formula  space group  case  method  remark  result
Ta(110)/ML GaS contact  -  -  ML-r2SCAN+rVV10  -  work per unit area to rigidly separate the interface 5.0 J/m2
IrSi on 6H-SiC(000-1)  -  -  ML-r2SCAN with HSE06 band edges  this method failed a lab check  electron Schottky barrier 1.4 eV
ordoñezite (zinc antimonate)  -  H_i center  ML-DD-RSH-CAM  further charges may be stable  E(+1/0) - E_VBM 4.1 eV
TaN(10-10) [P-6m2]/AlP(100) [F-43m] interface  -  -  ML-r2SCAN+rVV10  this method failed a lab check  W_sep 1.3 J/m2
interface between Au(001) and BaO(110) (rock salt structure)  -  -  ML-r2SCAN+rVV10 with HSE06 band edges  -  electron Schottky barrier 1.6 eV
tetragonal In2Ni2PdRuPt3  I-4, no. 82  -  ML-DFT (r2SCAN)  -  heat of formation -0.2 eV atom⁻¹
non-crystalline Si28.5La5.8O65.7  -  -  an ML model of a learned potential  -  ρ 2.9 g/cm3
Tl in Ag at 800 K  -  -  ML-DFT (r2SCAN)  -  grain-boundary segregation free energy ΔG_seg -0.2 eV
Sn3Lu on amorphous Al2O3  -  -  ML-DFT (r2SCAN)  a learned potential made the glass  unrelaxed W_ad 1.1 J/m2
trigonal Cs2Ce2TeS3  P3m1, no. 156  -  ML-r2SCAN+rVV10  -  valence-band hole effective mass 38 m₀
cubic Fe6Sn23  Fm-3m, no. 225  (110) slab  an ML model of the study of adsorption in HSE06 (starting from r2SCAN's structures)  -  ΔE_N* (HSE06) 0.6 eV
CaSeO4  P31m  -  ML-hybrid DFT (HSE06)  -  optical dielectric constant 2.6